# Properties predicted by machine learning for known or invented materials (not simulated directly)

crystal	symmetry	system	functional	result
Te3Se3	Cm, no. 8	(010) face, from the bulk band edges	ML-HSE	IP 5.15 eV
Sr3AuGe3	C2/m	-	ML-r²SCAN	heat of formation -0.73 eV/atom